Estimated by a model fitted to DFT

RuB2(110) (Pmmn)/ThNi2(10-10) (P6/mmm) interface | ML-r²SCAN+rVV10 | work of separation 4.51 J/m²
CdZnTe2(112) (P-4m2) [zincblende (110)]/MgF2(110) (P42/mnm) interface | ML-r²SCAN+rVV10 | work of separation 0.53 J/m²
I4/m Zr5Te4(110) on C2/m NbSb2(10-1) | ML-r²SCAN+rVV10 | work of separation 0.94 J/m²
Ti3SiC2(10-12) (P63/mmc)/AuI(001) (P42/ncm) interface | ML-r²SCAN+rVV10 (remark: this method failed a lab check: work of separation) | work of separation 0.73 J/m²